Estimated by a model fitted to DFT

Crystal & Case & Theory & Charge-neutral pair binding energy [eV] \\
\hline
polar orthorhombic HfO2 & Mn atom occupying a Hf site paired with Ta on the Hf site & ML-HSE06 & 2.83 \\